Estimated by a model fitted to DFT

P63/mmc Cr2AlC(0001) on Fd-3m LaPt2(111)
functional: ML-r2SCAN+rVV10
work of separation: 3.44 J/m²

P63/mcm Sc5Si3(0001) on Cmc21 Rb2Se3(110)
functional: ML-r2SCAN+rVV10
remark: this method failed a lab check: work of separation
work of separation: 2.89 J/m²